Estimated by a model fitted to DFT

Formula  Functional  Remark  Interfacial work of separation [J/m2]
W(100) [Pm-3n] on top of HfTe₂(0001) [P-3m1]  ML-r2SCAN+rVV10  -  1.7
Fm-3m Rh(110) on Cmcm YSi(001)  ML-r2SCAN+rVV10  -  4.2
RuTe₂(100) [Pa-3] on top of KCl(110) [Fm-3m]  ML-r2SCAN+rVV10  -  0.2
In(101) [I4/mmm] on top of LaMg₂(111) [Fd-3m]  ML-r2SCAN+rVV10  -  2.3
NbSe₃(10-1) [P2₁/m] on top of W(110) [Im-3m]  ML-r2SCAN+rVV10  -  1.8
P63/mmc Pt2Si3(10-10) on Pmn21 Cu2CdGeS4(010)  ML-r2SCAN+rVV10  this method failed a lab check: work of separation  0.8
Cmcm ScGe2(021) on I4/mmm Cs2HgO2(101)  ML-r2SCAN+rVV10  this method failed a lab check: work of separation  0.4
Sr(001) on Y2Si2O7(110) (thortveitite structure)  ML-r2SCAN+rVV10  this method failed a lab check: a work of adhesion's change between two substrates  0.8
Sn(100) [I4₁/amd] on top of Fe₃Al₂Si₃(001) [P-1]  ML-r2SCAN+rVV10  this method failed a lab check: work of separation  2.2
Pnma Pt3Ge2(100) on Pm-3m NdHg(110)  ML-r2SCAN+rVV10  -  3.1
Fdd2 PtF4(010) on Fm-3m NaCl(100)  ML-r2SCAN+rVV10  -  0.4
Fm-3m HfB12(110) on R3c Ag3AsSe3(11-20)  ML-r2SCAN+rVV10  this method failed a lab check: work of separation  2
HfTe₅(021) [Cmcm] on top of Ti(0001) [P6₃/mmc]  ML-r2SCAN+rVV10  -  2.8
Pm-3m TbHg(110) on Im-3m Nb(110)  ML-r2SCAN+rVV10  -  2.9
P63/mmc K3As(10-11) on Fm-3m MgO(100)  ML-r2SCAN+rVV10  -  0.3
La(111) on Mo-ended MoB2(0001) (rhombohedral MoB2 structure)  ML-r2SCAN+rVV10  this method has passed no lab check, and failed one on pairs that react  3
PbSe(100) [Fm-3m] on top of CaMg₂N₂(0001) [P-3m1]  ML-r2SCAN+rVV10  -  0.7
Cmcm TiSi2(010) on I4/mmm Ba2HfS4(001)  ML-r2SCAN+rVV10  this method failed a lab check: work of separation  1.1
P6/mmm NbB2(0001) on I4/mcm Pt3Ge(101)  ML-r2SCAN+rVV10  -  5.1
RbHoO₂(0001) [R-3m] on top of Ge(111) [Fd-3m]  ML-r2SCAN+rVV10  -  0.4
ZnAl₂O₄(110) [Fd-3m] on top of Mg₂Sn(110) [Fm-3m]  ML-r2SCAN+rVV10  -  1.3
PbBr₂(001) [Pnma] on top of MgB₉N(0001) [R-3m]  ML-r2SCAN+rVV10  -  0.6
Fm-3m NbN(100) on Pnma Sr2Si(001)  ML-r2SCAN+rVV10  this method failed a lab check: work of separation  1
AlB₂(10-12) [P6/mmm] on top of TbHg(110) [Pm-3m]  ML-r2SCAN+rVV10  -  2.6
Cu(111)/SnO₂(110) interface  ML-r2SCAN+rVV10  this method failed a lab check: a work of adhesion's change between two substrates  1.7
MoP₂(010) [Cmc2₁] on top of Ru(0001) [P6₃/mmc]  ML-r2SCAN+rVV10  -  3.3
Ta(110)/CaMoO₄(112) interface  ML-r2SCAN+rVV10  this method failed a lab check: a work of adhesion's change between two substrates  2.1
W₂C(101) [Pbcn] on top of LiPd(10-11) [P-6m2]  ML-r2SCAN+rVV10  -  3.1
Ce(001)/YAlO₃(100) interface  ML-r2SCAN+rVV10  this method failed a lab check: a work of adhesion's change between two substrates  1.6
Po(100) [Pm-3m] on top of Zr₅Si₃(10-10) [P6₃/mcm]  ML-r2SCAN+rVV10  -  2.4
Tc(10-11) [P6₃/mmc] on top of Cu(100) [Fm-3m]  ML-r2SCAN+rVV10  -  4.3
Mo₂N(001) [I4₁/amd] on top of FeAl₃Si₂(001) [Pbcn]  ML-r2SCAN+rVV10  -  3.7